| Compound | Symmetry | Method | Daylight transmission at 10 nm thickness [%] |
|---|---|---|---|
| Nb<sub>2</sub>MnFe<sub>2</sub>Si | No. 63 | ML-DFT (r2SCAN) | 17.0 |
| TmNiGe<sub>2</sub> | No. 71 | ML-DFT (r2SCAN) | 23.9 |
| Mg<sub>3</sub>Zr<sub>3</sub>Ir<sub>5</sub>Pd | No. 71 | ML-DFT (r2SCAN) | 25.1 |
| Zn9In8Cu5Au4 | Pm | ML-DFT (r2SCAN) | 16.7 |
| Sc3PtIn3Ir2 | P-62m | ML-DFT (r2SCAN) | 23.5 |
| Sc<sub>6</sub>RuFe<sub>5</sub> | No. 65 | ML-DFT (r2SCAN) | 30.5 |
| Ba<sub>2</sub>La<sub>5</sub>Ga<sub>4</sub>AgAu<sub>5</sub> | No. 6 | ML-DFT (r2SCAN) | 28.5 |
| MgTiCu<sub>2</sub> | No. 225 | ML-DFT (r2SCAN) | 36.3 |
| CdNbS2 | P21/m | ML-DFT (r2SCAN) | 43.9 |
| Nd<sub>3</sub>Mn<sub>2</sub>Ni<sub>2</sub>Sn<sub>3</sub>Rh<sub>3</sub> | No. 156 | ML-DFT (r2SCAN) | 27.2 |
| Pd<sub>5</sub>WSn<sub>2</sub> | No. 55 | ML-DFT (r2SCAN) | 19.2 |
| LaZr<sub>12</sub>Zn<sub>13</sub>In<sub>3</sub>Si<sub>3</sub> | No. 187 | ML-DFT (r2SCAN) | 21.8 |